Output of a DFT surrogate for materials that may not exist:

GaSc3S6 [R3], silicon-for-gallium substitution (SiGa), Δμ at the growth limit of lowest defect ΔHf
functional: ML-r2SCAN with HSE06 band edges
remark: further charges may be stable
energy of defect formation with the Fermi level at the gap centre: 0.3 eV